ML estimates for possibly hypothetical materials (not simulated directly):

Calculations on Sr2CaWO6 in P4_2/m with ML-r2SCAN+U yield a CBM effective mass of 1.16 m0.
Calculations on InW2MoO6 in C2/c with ML-r2SCAN+U yield a CBM effective mass of 2.25 m0.
Calculations on RaAl2Si2O8 in P-3 with ML-DFT (r2SCAN) yield a CBM effective mass of 0.47 m0.
Calculations on Sr2Ca3Sc2WO11 in P2/c with ML-DFT (r2SCAN) yield a CBM effective mass of 1.36 m0.
With ML-r2SCAN, without spin-orbit coupling, over all directions, we obtain for Pb2SrO5 in Cmcm a CBM effective mass of 0.248 m0.
Calculations on Ba2TiSe4 in Pnma with ML-r2SCAN+rVV10 yield a CBM effective mass of 1.41 m0.
Calculations on PH17C23N in R3m with ML-r2SCAN+rVV10 yield a CBM effective mass of 3.1 m0.
With ML-DFT (r2SCAN), we obtain for RaMgOS in Cmcm a CBM effective mass of 0.37 m0.
With ML-r2SCAN+U, we obtain for Sr2YCo2GaO7 in Ima2 a CBM effective mass of 0.60 m0.
Calculations on Ba3Na2GeAs2P2 in P2_1/m with ML-r2SCAN+rVV10 yield a CBM effective mass of 0.62 m0.
Calculations on MgGa2I6 in R3 with ML-r2SCAN+rVV10 yield a CBM effective mass of 0.96 m0.
Calculations on CdZnGe2P4 in I-4 (carriers: electrons) with ML-HSE06 with spin-orbit coupling where it matters, over all directions yield a CBM effective mass of 0.29 m0.
With ML-DFT (r2SCAN), we obtain for Ca12Br2N6Cl3F in P63/mmc a CBM effective mass of 0.69 m0.
Calculations on Y7CuCl12 in R-3 with ML-r2SCAN+rVV10 yield a CBM effective mass of 1.86 m0.
Calculations on Ga5As4P in I-4m2 with ML-r2SCAN+rVV10 yield a CBM effective mass of 0.103 m0.
Calculations on ZnGeF4 in R-3m with ML-DFT (r2SCAN) yield a CBM effective mass of 0.65 m0.
Calculations on Sn8O15 in P21/c with ML-r2SCAN+U yield a CBM effective mass of 0.29 m0.
With ML-r2SCAN+rVV10, we obtain for RbNaTcCl6 in P-31c a CBM effective mass of 21.1 m0.
Calculations on FrBa2Co2F9 in R3m with ML-r2SCAN+U yield a CBM effective mass of 28 m0.
Calculations on Mg3Se2Cl2 in I2_13 with ML-r2SCAN+rVV10 yield a CBM effective mass of 0.34 m0.
With ML-r2SCAN+U, we obtain for Mg2Ni3O8 in R-3m a CBM effective mass of 1.28 m0.
Calculations on Ba2Ca2Bi2S in I4/mmm with ML-HSE06+SOC yield a CBM effective mass of 0.216 m0.
With ML-r2SCAN+rVV10, we obtain for BaRaPb4Br12 in C2/c a CBM effective mass of 0.80 m0.
Calculations on TlCeCr2O8 in C2/m with ML-r2SCAN+U yield a CBM effective mass of 2.33 m0.